Calculated results with some random noise added

With approximate HSE06, we obtain for a complex of Al at a site normally held by Hf and an interstitial H atom at nearest-neighbour separation in polar orthorhombic HfO2 an association energy for Al_Hf(-1) + H_i(-1) → Al_Hf–H_i(-2) of 0.08 eV. With approximate HSE06, we obtain for an As_N substitution beside Al at a Ga site in wurtzite GaN a binding energy (positive if they attract) (Al_Ga(0) + As_N(+1) + h⁺ → Al_Ga–As_N(+2)) of -0.07 eV. Calculations on a nearest-neighbor pair of a C interstitial and Sb substituting for Si in silicon with approximate HSE06 yield a binding energy of the neutral pair of 0.93 eV. With approximate HSE06, we obtain for the Ga_Si-Mg_Si pair in 4H-SiC a complex binding energy for total charge -1 of 0.23 eV. With approximate HSE06, we obtain for the nearest-neighbour pair of substitutional As on the Ge site and S on the Ge sublattice in diamond-cubic Ge a fixed-charge binding energy for As_Ge(+1) + S_Ge(0) → As_Ge–S_Ge(+1) of 0.83 eV. With approximate HSE06, we obtain for the Ge_Al-O_i complex in corundum (Al2O3) an energy gain upon Ge_Al(+1) + O_i(0) → Ge_Al–O_i(+1) of 0.03 eV.